Estimates for ideal, clean interfaces

Q: What does estimated r²SCAN+rVV10 give for PtAl(110) with a Tc(10-11) overlayer?
A: The work of separation is 4.09 J/m².

Task: estimate the estimated r²SCAN+rVV10 result for YPd3(100) with an Y3Ge5(011) overlayer.
Answer: work of separation 3.27 J/m²